Machine-learning estimates, not calculations

monoclinic hafnium oxide, strontium replacing hafnium neighboring tellurium replacing oxygen by ML-predicted HSE06 hybrid DFT (remark: shallow levels aren't counted) => (0/2−) charge transition level above the VBM 2.6 eV